Surrogate-model predictions

| Crystal | System | Method | Fixed-charge binding energy for Fe_Hf(-2) + N_O(-1) → Fe_Hf–N_O(-3) [eV] |
|---|---|---|---|
| monoclinic HfO2 | Fe_Hf-N_O complex | surrogate HSE06 | -0.63 |